Estimated by a model fitted to DFT

1. m-HfO<sub>2</sub>, La<sub>Hf</sub>–F<sub>i</sub> center: ML-estimated HSE06 pair binding energy ((La<sub>Hf</sub>–F<sub>i</sub>)<sup>0</sup> formed from La<sub>Hf</sub><sup>0</sup> + F<sub>i</sub><sup>0</sup>, energy cost of separating the pair) 1.79 eV
2. quartz (O<sub>2</sub>Si) (P3<sub>2</sub>21, No. 154), Sr<sub>Si</sub>–Zn<sub>Si</sub> center: ML-estimated HSE06 (remark: shallow levels aren't counted) double donor level (+2/+1) above E<sub>v</sub> 0.39 eV
3. 4H-SiC (P63mc), Ga on Si's site next to interstitial Cl: ML-predicted HSE06 pair binding energy ((Ga<sub>Si</sub>–Cl<sub>i</sub>)<sup>0</sup> formed from Ga<sub>Si</sub><sup>-1</sup> + Cl<sub>i</sub><sup>+1</sup>, energy cost of separating the pair) 0.83 eV
4. theta-Al<sub>2</sub>O<sub>3</sub>, Ni<sub>Al</sub>–O<sub>Al</sub> center: ML-HSE06 (remark: shallow levels aren't counted) donor level (+1/0) above E<sub>v</sub> 1.22 eV